Estimated by a model fitted to DFT

estimated r2SCAN+rVV10 predicts that Fd-3m YPt2(110) on Pnma YCrO3(001) (remark: this method failed a lab check: work of separation) has an ideal work of separation of 2.17 J/m^2. estimated r2SCAN+rVV10 predicts that tetragonal BiOI(001) covered by tetragonal Si$_3$Ge(210) [diamond structure (310)] has an ideal work of separation of 0.38 J/m^2. estimated r2SCAN+rVV10 gives rhombohedral RbTbSe$_2$(10$\bar{1}$1) covered by tetragonal Hf$_2$Si(101) (remark: this method failed a lab check: work of separation) an ideal work of separation of 1.05 J/m^2. estimated r2SCAN+rVV10 predicts that the polar orthorhombic hafnia-type HfO$_2$(210)–In(101) interface (remark: this method failed a lab check: a work of adhesion's change between two substrates) has an ideal work of separation of 0.78 J/m^2.